# Learned estimates of DFT results for possibly hypothetical materials (not first-principles results)

With ML-r2SCAN+rVV10, we obtain for SrSmInS4 in P321 (remark: 4f levels left out) an estimated band gap of 2.40 eV.